# Approximate values from a learned model for possibly hypothetical materials

ML-r2SCAN+rVV10 run on a-Hf–Zr–O–N (34.1 at.% Hf, 3.8 at.% Zr, 34.8 at.% O and 27.3 at.% N) (remark: a learned potential made the glass) finished: mean coordination of the cations = 5.98
ML-r2SCAN+rVV10 run on a-Zr31.5Ca2.7O65.8 (remark: a learned potential made the glass) finished: mean coordination of the cations = 6.51
ML-r2SCAN+rVV10 run on a-Ti25.4Na5.3P4.6O64.8 (remark: a learned potential made the glass) finished: mean coordination of the cations = 5.41
ML-r2SCAN+rVV10 run on a-Al26.2Zn9.8Ti4.9O59 (remark: a learned potential made the glass) finished: mean coordination of the cations = 4.57
ML-r2SCAN+rVV10 run on a-Hf–La–Zr–O–N (21.9 at.% Hf, 9.4 at.% La, 7.8 at.% Zr, 36 at.% O and 25 at.% N) (remark: a learned potential made the glass) finished: mean coordination of the cations = 5.97
ML-r2SCAN+rVV10 run on amorphous La51Zr34Al15 oxide (remark: a learned potential made the glass) finished: mean coordination of the cations = 6.30
ML-r2SCAN+rVV10 run on amorphous Si53B47 oxynitride with 90% N (remark: a learned potential made the glass) finished: mean coordination of the cations = 3.60
ML-r2SCAN+rVV10 run on amorphous Al39Si30Y17La14 oxide (remark: a learned potential made the glass) finished: mean coordination of the cations = 5.02